All results below come from a machine-learned surrogate that estimates what the named method would give; none is a calculation or measurement. Some random noise has been added.

Evaluating the relaxed separation work for the Rh (001)/In$_2$O$_3$ (110) (bixbyite type) stack with chlorine at a coverage of 3/4 ML between the layers (remark: not checked against measurements) with ML-predicted r2SCAN gives about 0.2 J m-2.
For indium on a host lattice site at the interface that SiGe (100) forms with Lu (remark: an idealized interface), ML-predicted r2SCAN gives the interface segregation energy (lowest-energy interface site minus semiconductor bulk site) as about -0.2 eV.
Modelling an interstitial Ag atom adjacent to S at the O position in cuprite (dicopper oxide) with ML-predicted HSE06, one finds that the binding energy Eb for neutral defects (positive means attraction) is 0.5 eV.
Result for a film of Rh (111) on HfO$_2$ (001) (tetragonal zirconia type) with fluorine impurities at 1.2e15 cm⁻² at the interface (remark: this method failed a lab check: a work of adhesion's change between two substrates), ML-predicted r²SCAN+rVV10 level, work of separation: 1.20 J m-2.
The ML-predicted r²SCAN+rVV10 result for the interfacial work of separation (both surfaces relaxed, impurity retained by the one that binds it more strongly) of the Cu (111)/anti-anatase-type Mo$_2$N (001) interface after the addition of 6.5e14 aluminum atoms per square centimetre (remark: this method has passed no lab check, and failed one on pairs that react) is 3.0 J m-2.
Here the binding energy of the complex (neutral pair from neutral constituents, positive if bound) for the C-Sc pair (C_{Si}–Sc_{i}) in diamond cubic elemental silicon (Fd-3m, #227) is given by ML-predicted HSE06 as 0.0 eV.
We report the ML-predicted HSE06 binding energy of the complex for neutral pair from neutral constituents (positive if bound) for the Li-Ni pair (Li_{Si}–Ni_{Si}) in Si as about 1.2 eV.
What does ML-predicted HSE06 give for the pairing energy (positive = bound) for neutral defects of B on Si's site next to interstitial Sc in diamond cubic Si (Fd-3m)? about 1.46 eV.
